Provenance: each value below was estimated by a machine-learned model emulating the named method, and none was calculated or measured. Some random noise has been added.

Checked the ML-estimated hybrid DFT (HSE06) binding energy for neutral defects (energy cost of separating the pair) for the C-Cu pair (C(Si)–Cu(i)) in zinc-blende GeSi (F-43m, cubic, an ordered alloy) and got about 0.0 eV.
The ML-estimated hybrid DFT (HSE06) number for the interstitial-to-cluster binding energy of an interstitial Mn atom attached to the Te4V complex in diamond cubic Si (Fd-3m) (remark: all defects neutral) is 0.43 eV.
The ML-estimated hybrid DFT (HSE06) value of the association energy for neutral defects (positive if bound) for interstitial N next to interstitial Pt in zinc-blende SiGe (F-43m, an ordered alloy) is 1.8 eV.
Based on ML-estimated hybrid DFT (HSE06), the Eb for neutral defects (positive if bound) for the Ti_Ge-Sn_Ge complex in diamond-cubic germanium (Fd-3m) is estimated at 0.6 eV.
The short answer is that the ML-estimated hybrid DFT (HSE06) sequential binding energy (energy with which the preformed neutral cluster holds one further neutral interstitial) for the vacancy-dopant cluster CV in diamond-cubic Ge (Fd-3m) with a single S interstitial attached is 3.53 eV.
In the ML-estimated hybrid DFT (HSE06) description of Sr on Si's site next to Zr on Si's site in zinc-blende SiGe (F-43m, an ordered alloy), the binding energy of the complex (neutral defects, positive if bound) is about 1.12 eV.
Checked the ML-estimated hybrid DFT (HSE06) binding energy of the complex for neutral pair from neutral constituents (positive means attraction) for the Pt_Si–Cd_Si center in zinc-blende SiGe (F4̄3m, an ordered alloy) and got about 0.0 eV.
For the (Ba<sub>Si</sub> + Ta<sub>Si</sub>) complex in Si-I, the ML-estimated hybrid DFT (HSE06) binding energy of the complex (positive = bound) for neutral pair from neutral constituents is 3.6 eV.
Question: For Cr_Ge–Pt_i in diamond-cubic Ge (Fd-3m, cubic), what is the pair binding energy for neutral defects (positive = bound) in ML-estimated hybrid DFT (HSE06)? Answer: about 1.47 eV.
The ML-estimated hybrid DFT (HSE06) data give the pairing energy (neutral defects, > 0 is attractive) for the complex formed by a strontium-for-germanium substitution and a gallium-for-silicon substitution in zinc-blende SiGe (ordered mixed crystal) as about 0.6 eV.
Density functional theory with ML-estimated hybrid DFT (HSE06) puts the incremental binding energy (separate cluster and interstitial minus the combined complex, all neutral) for the complex formed when an interstitial Na atom joins a vacant site bordered by four B in substitutional positions in Ge (germanium) at about 2.8 eV.
We consider the In4V complex in diamond-cubic germanium (Fd3̄m) with the Cu interstitial attached, for which the ML-estimated hybrid DFT (HSE06) capture energy (drop in energy on adding one neutral interstitial to the neutral cluster) is 0.90 eV.
Next is a cluster of two Ge substituted next to a vacancy in Si after capturing Ru at an interstitial site, where ML-estimated hybrid DFT (HSE06) puts the interstitial trapping energy (energy before capture minus energy after, neutral charge states throughout) at 4.1 eV.
Applied to a single Ta interstitial added to a dopant-vacancy complex of composition BV in diamond-cubic Ge (Fd-3m), ML-estimated hybrid DFT (HSE06) gives the interstitial binding energy (relative to the existing neutral cluster and a distant neutral interstitial, positive if bound) as 4.4 eV.
Method: ML-estimated hybrid DFT (HSE06); property: binding energy of the complex for neutral pair from neutral constituents (energy cost of separating the pair); structure: a substitutional tellurium atom complexed with a substitutional scandium atom in diamond cubic Si; value: 2.4 eV.
Method: ML-estimated hybrid DFT (HSE06); property: interstitial binding energy (relative to the existing neutral cluster and a distant neutral interstitial, positive if bound); structure: interstitial Pd attached to a vacant site bordered by one Zn in substitutional positions in Ge; value: 3.22 eV.
